Predictions of a model fitted to DFT for real and hypothetical materials

formula & functional & remark & hole injection barrier [eV] \\
\hline
Pm-3m FeNi3(111) on P-3m1 SrZn2P2(0001) & ML-r2SCAN+rVV10 with HSE06 band edges & this method failed a lab check & 0.92 \\